A fitted model's guesses for real and hypothetical materials (not simulated directly)

With ML-r2SCAN+rVV10 with HSE06 band edges, we obtain for F on S's site in HfS2 [P63/mmc] (in the growth that favours it most) (remark: further charges may be stable) a formation energy with Fermi level at valence band top (charge +1) of -0.66 eV.
Calculations on Cu2CaGe2O7 [Pnma, no. 62] with ML-r2SCAN yield an electron mass (along c) of 9.9 m_e.
With ML-r2SCAN, we obtain for TbAgGa2 [Cmcm] an absorption of a small sphere in water (400 to 700 nm) of 13.4 μm²/μm³.
With ML-r2SCAN, we obtain for LiH2PO4 [Pna21, no. 33] an electron mass (along c) of 0.54 m_e.